Surrogate-model predictions

Within surrogate r2SCAN+rVV10, Pnnm CaBr2(010) on R-3m NaScO2(10-14) is found to have a work of separation of 0.4 J/m². Within surrogate r2SCAN+rVV10, rhombohedral sodium bifluoride (11-20)/cubic copper tantalum sulfide (110) is found to have a work of separation of 0.5 J/m². Within surrogate r2SCAN+rVV10, hcp thallium (10-11)/tetragonal trinickel phosphide (110) is found to have a work of separation of 1.59 J/m². rhombohedral PdCoO2 (0001)/monoclinic Al2Ge2O7 (110) was studied in surrogate r2SCAN+rVV10 (remark: this method failed a lab check: work of separation), where its work of separation equals 1.75 J/m². Within surrogate r2SCAN+rVV10, bcc lithium (100)/cubic RuGe (100) (remark: this method failed a lab check: work of separation) is found to have a work of separation of 2.31 J/m². R-3m Ti8C5(01-15) on P63/mmc Hf2S(0001) was studied in surrogate r2SCAN+rVV10, where its work of separation equals 3.51 J/m². Within surrogate r2SCAN+rVV10, α-ThSiO4 (100)/orthorhombic germanium monosulfide (100) is found to have a work of separation of 0.51 J/m². tetragonal Ba2Nb5O9 (001)/rock-salt holmium monosulfide (100) was studied in surrogate r2SCAN+rVV10, where its work of separation equals 1.55 J/m².